Output of a DFT surrogate.

crystal; space group; system; method; remark; result
ThCr2Si2C; P4/mmm; -; ML-r2SCAN; -; estimated band gap 0.00 eV
Pb3CrO6 (001) surface; P21/m; from the bulk band edges; ML-HSE06; -; ionization potential 6.64 eV
amorphous Ti0.62B0.27Ge0.11Ox; -; -; ML-r²SCAN with HSE06's shift; "a learned potential made the glass; this method failed a lab check"; estimated Tauc gap 4.18 eV
Sc2SnP (111) surface; Cmcm; -; ML-r²SCAN+rVV10; -; surface energy 1.03 J/m2
amorphous Zr0.73Nb0.21Sr0.06Ox; -; -; ML-r²SCAN+rVV10; a learned potential made the glass; Young's modulus 120 GPa
Zr2Ta2Nb3As9; P4mm; As hopping between interstitial positions, path: the easiest; ML-r²SCAN on a learned potential's paths; -; migration barrier 0.67 eV
Pd2Nb5Mo2N6 (11-20) surface; R3m; -; ML-r²SCAN+rVV10; -; surface energy 2.75 J/m2
La(001) on top of Ta2O5(110) (B-type pentoxide type); -; -; ML-r²SCAN+rVV10; this method failed a lab check; work of separation 2.28 J/m²
RbTlS3; Cm; -; ML-r²SCAN+rVV10, without spin-orbit coupling, averaged at 300 K, over all directions; -; mean hole mass 1.35 mₑ
double-layer ScOBr; -; -; ML-r²SCAN+rVV10; this method failed a lab check; work of separation 0.213 J/m²
Cs3Bi(PO4)2; P-3m1; -; ML-r2SCAN; -; formation energy -2.28 eV/atom
InGaSb (In content 25%)/AlGaSb (Al content 43.75%) heterostructure on a (001) InAs0.75P0.25 substrate; -; -; ML-HSE06+SOC; this method failed a lab check; electron barrier from the first layer into the second 0.39 eV
Ca0.5Pb0.5ZrO3/Ba0.5Ca0.5Zr0.75Ge0.25O3 heterostructure on a (001) BiScO3 substrate; -; -; an ML model of a dielectric-dependent hybrid+SOC; this method failed a lab check; hole barrier from the first layer into the second 1.55 eV
Hf5Pt4 (110) surface; I4/mmm; -; ML-r2SCAN; -; adsorption energy of HCOO by r2SCAN -3.75 eV
amorphous Mn59Lu19Si13Nb9 oxide; -; -; ML-r²SCAN with HSE06's shift; "a learned potential made the glass; this method failed a lab check"; estimated Tauc gap 3.86 eV
MgPb2NiF8; P-1; -; ML-r²SCAN+U; -; formation energy -2.79 eV/atom